Values estimated by a neural network for materials that may not exist:

Sc₂YRh₃Ir₃ (#139)
functional: ML-DFT (r2SCAN)
electrical resistivity times electron mean free path (ρ·λ) for transport along the best axis: 9.7 ×10⁻¹⁶ Ω m²

Nb3ZnFe (C2/m)
functional: ML-DFT (r2SCAN)
N(EF): 0.673 per eV per atom

Mn₂AsTe₂ (#166)
functional: ML-r2SCAN+rVV10
maximum spin moment within an atomic sphere: 3.99 Bohr magnetons

Sr₄ZnSn₈ (#25)
functional: ML-DFT (r2SCAN)
R(633 nm): 62.2 %

tetragonal LiOH (001)/rhombohedral RbErO₂ (101̄4) stack
functional: ML-r2SCAN+rVV10
shortest interfacial contact distance: 1.61 angstrom

CoSbGa4O12 (P1)
functional: ML-r2SCAN+U
d ln M/d ln V: 0.62

trigonal Te (101̄0)/tetragonal ScVO₄ (101) stack
functional: ML-r2SCAN+rVV10
shortest interfacial contact distance: 2.88 angstrom

HfMn₂V₃Cu₉Se₁₆ (#31)
functional: ML-r2SCAN+rVV10 and r2SCAN
highest infrared intensity among the vibrational modes: 403 km/mol

V2OsCo3Cu2 (Pn-3m)
functional: ML-DFT (r2SCAN)
D(EF): 0.509 per eV per atom

CdAl₂SeO₃ (#2)
functional: ML-DFT (r2SCAN)
band gap Eg neglecting spin-orbit coupling (r2SCAN): 2.56 eV

GeTa3(PO4)6 (R3)
functional: ML-r2SCAN shifted to the HSE06 gap
direct absorption onset at α = 1 μm⁻¹: 1.01 eV

LaCu₂Zn₄Si (#25)
functional: ML-DFT (r2SCAN)
R(450 nm): 57.9 %

CsRbGeF₆ (#149)
functional: ML-r2SCAN shifted to the HSE06 gap
Δn (long-wavelength limit): 0.0036

Sc₃Hg₄N₂ (#164)
functional: ML-DFT (r2SCAN)
solar absorptance of an opaque sample: 40.2 %

Sr3Co6Ga5 (Immm)
functional: ML-DFT (r2SCAN)
ε″ (interband, 1 eV): 29.6

Ba₂Ra₁₄Te₇SeF₁₆ (#4), temperature: 300 K
functional: ML-r2SCAN+rVV10
median group velocity vg of the heat carriers: 1.46 km s⁻¹

Y₄Al₂O₉ (YAM) (#14), substitutional zirconium impurity at the yttrium site, at the defect's most favorable μ limit
functional: ML-r2SCAN with HSE06 band edges
remark: further charges may be stable
formation energy (charge +1, Fermi level at VBM): -4.01 eV

La₂Ir₄Ga₃Bi (#115)
functional: ML-DFT (r2SCAN)
D(EF): 0.453 per eV per atom

PaV₆Mn₂ (#12)
functional: ML-DFT (r2SCAN)
elastic tensor component C11: 225 GPa

Ba₄In₂Po₂S₅(110) slab (#127), from the bulk band edges
functional: ML-r2SCAN+rVV10
E_vac − E_CBM: 2.40 eV

CaMgZr2N4 (R-3m), at 300 K
functional: ML-DFT (r2SCAN)
median MFP of heat-carrying phonons: 22.4 nm

SrMg₂Zr₂SnO₉ (#74)
functional: ML-r2SCAN shifted to the HSE06 gap
constringence: 41.9

AgSc₅Se₈ (#216), temperature: 300 K
functional: ML-DFT (r2SCAN)
phonon frequency below which 50% of the heat is carried: 29.2 cm-1

Ti₅ScCo₄ (#123)
functional: ML-DFT (r2SCAN)
smallest principal Drude plasma energy ħω_p: 2.23 eV

Ca2ZrPd9 (P4/mmm)
functional: ML-DFT (r2SCAN)
lowest Drude plasma frequency: 3.52 eV

PdSc6Se5 (C2/m)
functional: ML-DFT (r2SCAN)
highest plasma frequency ωp in any direction: 1.76 eV

NiAg₂Si₂ (#12)
functional: ML-DFT (r2SCAN)
N(EF): 0.263 per eV per atom

Lu₆Zn₂In (#71)
functional: ML-DFT (r2SCAN)
volume-normalised absorption cross-section of a small spherical particle in water over 700–1350 nm: 5.10 μm²/μm³

SrGaV₂Zn₂ (#164)
functional: ML-DFT (r2SCAN)
volume-normalised absorption cross-section of a small spherical particle in water over 700–1350 nm: 4.35 μm²/μm³

K₂ZnP₂O₇ (potassium zinc pyrophosphate) (#136), temperature: 300 K
functional: ML-DFT (r2SCAN)
percent 4-phonon contribution to τ⁻¹ of heat-carrying phonons: 17.7

Ni₂PtAu₃Zn₄ (#115)
functional: ML-DFT (r2SCAN)
universal elastic anisotropy (AU): 2.43

Rb₂GeO₂S (#12)
functional: ML-r2SCAN+rVV10 shifted to the HSE06 gap
direct absorption onset at α = 1 μm⁻¹: 4.66 eV